Values estimated by a neural network for known or invented materials (not calculations).

formula & space group & functional & remark & result \\
\hline
LaAgSe₂ & No. 164 & ML-r2SCAN+rVV10 & - & hole mass 0.72 m_e \\
Al₁₁CrY & No. 12 & ML-r²SCAN & - & plasma frequency 4.09 eV \\
a-Si-P-O-N (cation ratio Si:P = 90:10, N/(N+O) = 0.62) & - & ML-r²SCAN & a learned potential made the glass & static dielectric constant 6.83 \\
Sn–Si metallic glass (68 at.% Sn and 32 at.% Si) & - & an ML model of a learned potential & - & density 4.87 g/cm³ \\